Formula; Symmetry; Case; Functional; Remark; Result
Bi(01-12)/1L-MoSi2N4; -; -; ML-r2SCAN+rVV10; -; ideal work of separation (unrelaxed) 0.29 J/m2
Ba2GaNbO6; R-3m; -; ML-r²SCAN; -; effective mass of electrons 1.59 m_0
Ag with Zn in solid solution (400 K); -; -; ML-r²SCAN; -; grain boundary segregation free energy -0.13 eV
monoclinic LaNbO4(22-1)/tetragonal Ga2Te5(121) interface; -; -; ML-r2SCAN+rVV10 with HSE06 band edges; -; VBO (LaNbO4 − Ga2Te5) -2.89 eV
Fe(110) on a MnP-type PtSi(111) substrate; -; -; ML-r2SCAN+rVV10; this method failed a lab check; work of separation (WoS) 3.69 J/m2
ThO2; R-3; -; ML-HSE06+D3; -; formation energy per atom -3.92 eV per atom
SO2 in bilayer form; -; -; ML-r2SCAN+rVV10; this method failed a lab check; interlayer separation energy 0.193 J/m2
β-In0.5Al1.5O3/β-Ga1.5Al0.5O3 heterojunction, coherently strained to (010)-oriented β-Al1.5Ga0.5O3; -; -; an ML model of a dielectric-dependent hybrid + spin-orbit coupling; this method failed a lab check; VBO (β-Al1.5In0.5O3 − β-Al0.5Ga1.5O3) -0.25 eV
Bi6HfO8(VO4)2; C2; -; ML-r²SCAN; -; incompressibility 58 GPa
BeInAsS; R3m; indium vacancy; ML-HSE06; further charges may be stable; trap level E_t − E_v (+/0) 0.29 eV
Hf3Rh5/AlP(001) metal-semiconductor junction; -; -; ML-r2SCAN with HSE06 band edges; this method failed a lab check; n-type Schottky barrier 0.67 eV
Re/AlGaAs2(001) metal-semiconductor junction; -; -; ML-r²SCAN; -; interface energy 1.64 J/m2
(0 0 1)-oriented Bi5Sc3O12 surface; C2/c; -; ML-r²SCAN; -; ionization energy 5.04 eV
Ca4Zr3BiAtO11; Pc; -; ML-DD-r2SCANH with spin-orbit coupling; -; estimated energy band gap 4.12 eV
C3H8MgN2O6; P212121; hydrogen vacancy hopping, ion charge: -1, path: the easiest; ML-HSE06 on a learned potential's paths; -; migration barrier E_m 0.53 eV
TiNb4S4; Cm; -; ML-r²SCAN; -; shear modulus G 73 GPa